ML estimates for possibly hypothetical materials (not simulated directly).

Task: estimate the ML-r2SCAN result for Mg7Sn5 (space group C2/m).
Answer: ρλ product along the least favorable axis 55 ×10⁻¹⁶ Ω m²

Task: estimate the ML-r2SCAN result for YNiSn3 (space group Cmmm).
Answer: ρλ product along the least favorable axis 60 ×10⁻¹⁶ Ω m²

Task: estimate the ML-r2SCAN result for CaAu5Mn2 (space group P3m1).
Answer: ρλ product along the least favorable axis 24 ×10⁻¹⁶ Ω m²

Q: What does ML-r2SCAN give for Hf4V2Co12Ir9 (space group I4/mmm)?
A: The ρλ product along the least favorable axis is 33 ×10⁻¹⁶ Ω m².

Q: What does ML-r2SCAN give for La3Al2Ga6Sn2Au6 (space group I-4)?
A: The ρλ product along the least favorable axis is 46 ×10⁻¹⁶ Ω m².

Task: estimate the ML-r2SCAN result for Ba3Si7Ga2 (space group R-3m).
Answer: ρλ product along the least favorable axis 69 ×10⁻¹⁶ Ω m²

Task: estimate the ML-r2SCAN result for NbRhCuZn (space group P4mm).
Answer: ρλ product along the least favorable axis 13 ×10⁻¹⁶ Ω m²

Q: What does ML-r2SCAN+rVV10 give for AgGe3S4 (space group Imm2)?
A: The ρλ product along the least favorable axis is 108 ×10⁻¹⁶ Ω m².

Task: estimate the ML-r2SCAN result for Zr5Pd3B (space group P6_3/mcm).
Answer: ρλ product along the least favorable axis 30 ×10⁻¹⁶ Ω m²

Task: estimate the ML-r2SCAN result for CoAl6Ga (space group P4/mmm).
Answer: ρλ product along the least favorable axis 13 ×10⁻¹⁶ Ω m²

Task: estimate the ML-r2SCAN result for Ba2Ag3Zr4Ga (space group P-4m2).
Answer: ρλ product along the least favorable axis 70 ×10⁻¹⁶ Ω m²

Q: What does ML-r2SCAN give for Y24Mg16Ta5Al9Zn6 (space group R-3m)?
A: The ρλ product along the least favorable axis is 52 ×10⁻¹⁶ Ω m².

Q: What does ML-r2SCAN give for Y2Ru3Ga (space group P6_3/mmc)?
A: The ρλ product along the least favorable axis is 20 ×10⁻¹⁶ Ω m².

Q: What does ML-r2SCAN give for Ca2Ru5O9 (space group P4/mmm)?
A: The ρλ product along the least favorable axis is 165 ×10⁻¹⁶ Ω m².

Q: What does ML-r2SCAN give for Mg3ZnIn2Ni12 (space group I4mm)?
A: The ρλ product along the least favorable axis is 18 ×10⁻¹⁶ Ω m².

Task: estimate the ML-r2SCAN result for Sc6RhMo5 (space group Cmmm).
Answer: ρλ product along the least favorable axis 12 ×10⁻¹⁶ Ω m²

Task: estimate the ML-r2SCAN result for ScZnSiGe (space group Pmmm).
Answer: ρλ product along the least favorable axis 11 ×10⁻¹⁶ Ω m²

Task: estimate the ML-r2SCAN result for Y6Cu2Ga (space group Immm).
Answer: ρλ product along the least favorable axis 45 ×10⁻¹⁶ Ω m²

Q: What does ML-r2SCAN give for SmCuSi3 (space group Cmmm)?
A: The ρλ product along the least favorable axis is 50 ×10⁻¹⁶ Ω m².

Task: estimate the ML-r2SCAN result for FePt5Ga2 (space group P4/mmm).
Answer: ρλ product along the least favorable axis 34 ×10⁻¹⁶ Ω m²

Q: What does ML-r2SCAN give for CaAg2Si2 (space group I4/mmm)?
A: The ρλ product along the least favorable axis is 17 ×10⁻¹⁶ Ω m².

Task: estimate the ML-r2SCAN result for Dy3Rh3Ga8 (space group Immm).
Answer: ρλ product along the least favorable axis 29 ×10⁻¹⁶ Ω m²

Task: estimate the ML-r2SCAN result for FeIr (space group C2/m).
Answer: ρλ product along the least favorable axis 23 ×10⁻¹⁶ Ω m²

Task: estimate the ML-r2SCAN result for YSc5In3 (space group P6_3/mcm).
Answer: ρλ product along the least favorable axis 37 ×10⁻¹⁶ Ω m²